Estimated by a model fitted to DFT

Calculations on titanium at a substitutional site complexed with antimony at a substitutional site in Si with estimated HSE yield a complex binding energy (energy released on pairing) for Fermi energy at mid-gap of 0.18 eV. Calculations on silicon-site ruthenium complexed with a carbon-on-silicon antisite in 4H-SiC [P63mc] with ML-estimated HSE yield a complex binding energy (energy released on pairing) for C_Si^0 + Ru_Si^+ ⇌ (C_Si–Ru_Si)^+ of 0.36 eV. Calculations on diffusion of gallium-site hafnium via gallium vacancies in GaP (q = -2) with surrogate HSE yield a migration barrier of 2.15 eV. Calculations on a vacancy of Si next to interstitial K in α-quartz SiO2 [P3221] with ML-estimated HSE yield a complex binding energy (energy released on pairing) for V_Si^- + K_i^+ ⇌ (V_Si–K_i)^0 of 3.41 eV. Calculations on the nickel interstitial complexed with boron-site potassium in cubic BN with ML-estimated HSE (remark: shallow levels aren't counted) yield an acceptor level (0/−) above Ev of 2.51 eV. Calculations on gallium-site hafnium complexed with gallium-site hafnium in GaN with ML-estimated HSE yield a complex binding energy (energy released on pairing) for neutral pair from neutral constituents of -0.17 eV. Calculations on the potassium interstitial complexed with hafnium-site niobium in m-HfO2 with ML-predicted HSE (remark: shallow levels aren't counted) yield a double donor level (2+/+) below Ec of 2.19 eV. Calculations on Ag on Zr's site next to Na on Zr's site in HfZrO4 [Pc] (an ordered alloy) with estimated HSE (remark: shallow levels aren't counted) yield a transition level (5−/6−) above Ev of 2.49 eV. Calculations on diffusion of carbon-site copper via carbon vacancies in rock-salt TaC [Fm-3m] with surrogate r²SCAN yield a migration barrier of 3.99 eV. Calculations on Mn migration by the interstitial mechanism in InGaZnO4 [P2/m] (ordered crystalline, charge +1) with surrogate r²SCAN yield a migration barrier of 0.6 eV. With ML-predicted HSE, we obtain for the lithium interstitial complexed with the lithium interstitial in GaAs a complex binding energy (energy released on pairing) for neutral pair from neutral constituents of -0.12 eV. Calculations on the nickel interstitial complexed with zirconium-site lithium in monoclinic ZrO2 with surrogate HSE yield a complex binding energy (energy released on pairing) for neutral pair from neutral constituents of 5.24 eV. With ML-r²SCAN, we obtain for Ge migration by the interstitial mechanism in BAs [F-43m] (zinc-blende, charge 0) a migration barrier of 1.52 eV. With surrogate HSE, we obtain for tungsten diffusing interstitially in AlAs (q = +4) a migration barrier of 1.91 eV. Calculations on nitrogen-site tellurium complexed with aluminum-site iron in AlN with estimated HSE yield a complex binding energy (energy released on pairing) for Fe_Al^+ + Te_N^2+ ⇌ (Fe_Al–Te_N)^3+ of 0.75 eV. With ML-predicted HSE, we obtain for Be on Ge's site next to interstitial N in alpha-quartz GeO2 [P3121] (remark: shallow levels aren't counted) a triple acceptor level (2−/3−) above Ev of 5.35 eV.